{"formula": "Cu2IrSi", "sg": "P4/mbm, tetragonal", "xc": "ML-r²SCAN", "predicted energy band gap [eV]": 0.00}